A fitted model's guesses for possibly hypothetical materials (not first-principles results):

ML-r²SCAN run on SnNi2Y (space group Fm-3m) finished: vibrational free energy at 100 K = 16.8 meV per atom
ML-r²SCAN+rVV10 run on IrTe6I3 (space group R-3c) finished: vibrational free energy at 100 K = 8.9 meV per atom
ML-r²SCAN run on Hf4N3 (space group C2/m) finished: vibrational free energy at 100 K = 52.4 meV per atom
ML-r²SCAN run on Cu2BeErSe4 (space group I-42m) finished: vibrational free energy at 100 K = 26.0 meV per atom
ML-r²SCAN run on WSb2O6 (space group I-4) finished: vibrational free energy at 100 K = 61.5 meV per atom
ML-r²SCAN run on Co3Ga4B8O21 (space group Pmn21) finished: vibrational free energy at 100 K = 105.5 meV per atom
ML-r²SCAN run on Sc6Au5In (space group Immm) finished: vibrational free energy at 100 K = 15.1 meV per atom
ML-r²SCAN run on Ti2Mg2GdNaO8 (space group R3c) finished: vibrational free energy at 100 K = 66.4 meV per atom
ML-r²SCAN run on Be3MgKF9 (space group P-6c2) finished: vibrational free energy at 100 K = 71.0 meV per atom
ML-r²SCAN run on U2Tl2O7 (space group P2/c) finished: vibrational free energy at 100 K = 44.8 meV per atom
ML-r²SCAN run on NaAlO2 (sodium aluminate) (space group Fd-3m) finished: vibrational free energy at 100 K = 74.9 meV per atom
ML-r²SCAN run on MgCd4S5 (space group R3m) finished: vibrational free energy at 100 K = 28.7 meV per atom
ML-r²SCAN run on Ni9Mn7 (space group I4/mmm) finished: vibrational free energy at 100 K = 36.3 meV per atom
ML-r²SCAN run on NaNH2 (space group I-4) finished: vibrational free energy at 100 K = 169.9 meV per atom
ML-r²SCAN run on ScY2Ge6 (space group P2/m) finished: vibrational free energy at 100 K = 23.5 meV per atom
ML-r²SCAN run on Au6Co21Ta2 (space group Fm-3m) finished: vibrational free energy at 100 K = 27.6 meV per atom
ML-r²SCAN run on InAg2Cu (space group Fm-3m) finished: vibrational free energy at 100 K = 9.4 meV per atom
ML-r²SCAN run on InSiO2 (space group R-3m) finished: vibrational free energy at 100 K = 69.5 meV per atom
ML-r²SCAN run on C34H30N4O12 (space group P-1) finished: vibrational free energy at 100 K = 203.3 meV per atom
ML-r²SCAN run on ZnLaAsO (space group C2/m) finished: vibrational free energy at 100 K = 31.7 meV per atom
ML-r²SCAN+U run on TcZn2TeO6 (space group C2/c) finished: vibrational free energy at 100 K = 61.9 meV per atom
ML-r²SCAN run on CoBaGe (space group P4/nmm) finished: vibrational free energy at 100 K = 19.3 meV per atom
ML-r²SCAN run on Mn4AlSnGe (space group P3m1) finished: vibrational free energy at 100 K = 28.3 meV per atom
ML-r²SCAN run on TiIrPt (space group Pnma) finished: vibrational free energy at 100 K = 24.4 meV per atom